Estimated by a model fitted to DFT

crystal	space group	system	method	remark	result
monoclinic HfO2	P21/c	1NN complex of Mo at a site normally held by Hf with the B_Hf substitutional defect	ML-HSE06	-	binding energy (positive if they attract) (B_Hf(-1) + Mo_Hf(-1) → B_Hf–Mo_Hf(-2)) 0.11 eV
3C-SiC	-	nearest-neighbour configuration of Pd on the Si sublattice and Zn at a site normally held by Si	estimated HSE06	shallow levels aren't counted	transition level above valence band (-2/-3) 1.93 eV